Estimates, from a fitted model

Columns: ML-estimated shear wave velocity [m/s]; ML-estimated Debye temperature [kelvins]; ML-estimated polycrystalline bulk modulus [GPa]; ML-estimated highest Raman-active frequency [cm⁻¹]; ML-estimated formation enthalpy [eV/atom]
InEuCuS3, 2184 242 51 320 -1.25
Ga2Ba3Si3O12 (Ia-3d, No. 230), 3461 483 121 980 -3.12
CdTiNi2Sb2, 2461 299 99 260 -0.46
Pb2Co, 1563 179 76 160 0.16
MnEr2S4, 2349 264 75 330 -1.95
WRu2O6, 3268 482 257 810 -1.50
Ce3Si2, 2317 228 52 290 -0.74
BaH4WO6, 1903 264 36.5 2600 -1.86
Ca3In2Ti3O12 (Ia-3d, No. 230), 4015 557 144 780 -3.05
TiSi2CdSb2, 2669 293 72 390 -0.24